ML estimates for known or invented materials.

crystal  symmetry  functional  remark  result
Sc4VZr5  P4mm  ML-r2SCAN  -  ħω_p 2.48 eV
Pd(111)/scheelite-structured HfGeO$_{4}$(001) interface  -  ML-r2SCAN+rVV10 with HSE06 band edges  -  E$_{c}$ − E$_{F}$ at the interface 2.34 eV
amorphous Mo oxynitride with 18% N  -  ML-r2SCAN  a learned potential made the glass  static relative permittivity 17.1
amorphous La$_{2}$O$_{3}$-doped SiO$_{2}$ (11.7 mol% La$_{2}$O$_{3}$)  -  an ML model of a learned potential  -  density 3.07 g/cc
K2Sc2SnS6  C2/m  ML-r2SCAN+rVV10  -  effective mass of holes 0.89 m_0
tetragonal PrSF(001)/orthorhombic AlGaN$_{2}$(010) [wurtzite (10-10)] interface  -  ML-r2SCAN+rVV10  this method failed a lab check  work of separation per unit area 1.09 J m-2
Sr2P2In  R-3m  ML-r2SCAN+rVV10  -  B$_{0}$ 43.8 GPa
rhombohedral titanium tantalum oxide TiTa$_{3}$O$_{6}$  R$\bar{3}$, No. 148  ML-r2SCAN+U  -  static dielectric constant κ 20.4